The following values are all machine-learning estimates of the named functional's results, rather than calculations or measurements. Some random noise has been added.

When baddeleyite-structured HfO₂(001) coated with Rh(111), with 12.6 fluorine atoms per square nanometre at the boundary (remark: not checked against measurements) is treated with surrogate r2SCAN, the relaxed separation energy per unit area is 1.2 J/m².
Note on the Ni(111)/PtCoO₂(01-12) boundary decorated with sulfur at a coverage of 1/4 ML (remark: not checked against measurements): work of separation (relaxed, with the impurity staying on whichever surface gives the lower energy) with surrogate r2SCAN is 0.6 J/m².
Within surrogate r2SCAN, the relaxed work of adhesion for a layer of W(110) on a substrate of V₂C(111) with 4.5e14 atoms/cm² of nitrogen sandwiched between them (remark: not checked against measurements) comes to 3.5 J/m².
With the surrogate r2SCAN functional, the work of separation (relaxed, with the impurity staying on whichever surface gives the lower energy) for Fe(110) on Al-terminated LiAlO₂(101) with hydrogen at a coverage of 1/2 ML between them (remark: not checked against measurements) works out to 1.26 J/m².
Evaluating the relaxed interfacial work of separation for the Sn(100)/LiNbO₃(11-20) boundary decorated with an amount of carbon equivalent to 1/2 ML (remark: this method failed a lab check: a work of adhesion's change between two substrates) with surrogate r2SCAN+rVV10 gives 0.5 J/m².
Based on surrogate r2SCAN+rVV10, the interfacial work of separation (both surfaces relaxed, impurity retained by the one that binds it more strongly) for the Pt(111)/Ti-terminated Ti₂AlC(0001) boundary decorated with nitrogen at a coverage of 1/4 ML (remark: this method has passed no lab check, and failed one on pairs that react) is estimated at about 4.2 J/m².
Within surrogate r2SCAN+rVV10, the work of separation (relaxed, with the impurity staying on whichever surface gives the lower energy) for TiN(001) deposited over oxygen at 0.17 monolayer coverage on CoSi(001) (remark: this method has passed no lab check, and failed one on pairs that react) comes to 2.1 J/m².
